| Crystal | Symmetry | Theory | Predicted energy gap [eV] |
|---|---|---|---|
| TiHf2Ni4Ge4 | Immm | ML-r2SCAN meta-GGA | 0.00 |